Machine-learning estimates, not calculations

{"compound": "hexagonal Ti(10-10)/monoclinic TaTe2(20-1) stack", "method": "estimated r²SCAN+rVV10", "work of separation [J/m²]": 2.12}
{"compound": "La(111)/ThO2(110)", "method": "estimated r²SCAN+rVV10", "remark": "this method failed a lab check: a work of adhesion's change between two substrates", "work of separation [J/m²]": 1.46}
{"compound": "monoclinic Nb6C5(021)/rhombohedral Sb(01-15) stack", "method": "estimated r²SCAN+rVV10", "work of separation [J/m²]": 1.49}
{"compound": "rhombohedral LaAlO3(10-14)/tetragonal CaMoO4(001) stack", "method": "estimated r²SCAN+rVV10", "work of separation [J/m²]": 1.02}
{"compound": "Nb(110)/C-terminated Ti3AlC(001)", "method": "estimated r²SCAN+rVV10", "remark": "this method has passed no lab check, and failed one on pairs that react", "work of separation [J/m²]": 3.89}
{"compound": "I41md NbP(101) on Pm-3m ThRh3(111)", "method": "estimated r²SCAN+rVV10", "work of separation [J/m²]": 3.75}
{"compound": "Ga(010) on NbO(110) (niobium monoxide structure)", "method": "estimated r²SCAN+rVV10", "remark": "this method has passed no lab check, and failed one on pairs that react", "work of separation [J/m²]": 2.54}
{"compound": "trigonal Ta2C(01-11)/hexagonal SrAg5(10-10) stack", "method": "estimated r²SCAN+rVV10", "work of separation [J/m²]": 2.15}